Estimates for ideal, clean interfaces

P-3m1 SrMg2N2(0001) on F-43m GaN(110) / ML-r2SCAN+rVV10 / separation work 1.91 J m⁻²
Pt3Ge(101) deposited on Si2N2O(100) / ML-r2SCAN+rVV10 (remark: this method failed a lab check: work of separation) / separation work 2.28 J m⁻²
I41/amd ScVO4(101) on Fm-3m CaF2(110) / ML-r2SCAN+rVV10 / separation work 1.12 J m⁻²
Na(110) on Sn-ended CaSnO3(010) (orthorhombic perovskite structure) / ML-r2SCAN+rVV10 (remark: this method failed a lab check: a work of adhesion's change between two substrates) / ideal work of separation (W_sep) 1.79 J m⁻²
Pt(111) on PtSi(210) (MnP structure) / ML-r2SCAN+rVV10 (remark: this method has passed no lab check, and failed one on pairs that react) / ideal work of separation (W_sep) 3.48 J m⁻²
KZnF3(100) deposited on Te2SO7(010) / ML-r2SCAN+rVV10 / separation work 0.15 J m⁻²
Os(0001) deposited on Mo2C(111) / ML-r2SCAN+rVV10 / separation work 4.74 J m⁻²
TaB2(0001) deposited on ZnGeP2(101) / ML-r2SCAN+rVV10 (remark: this method failed a lab check: work of separation) / separation work 3.13 J m⁻²
Si3N4(10−10) (β-silicon nitride type)–Sr(001) interface / ML-r2SCAN+rVV10 (remark: this method failed its lab check) / ideal work of separation (W_sep) 1.38 J m⁻²
Co2FeAl(111) deposited on Hf5Al3N(0001) / ML-r2SCAN+rVV10 / separation work 4.6 J m⁻²
CoSi(100) deposited on body-centered cubic W(100) / ML-r2SCAN+rVV10 / separation work 5.18 J m⁻²
Pnma Cr3C(001) on C2/c BiVO4(11-1) / ML-r2SCAN+rVV10 (remark: this method failed a lab check: work of separation) / separation work 2.54 J m⁻²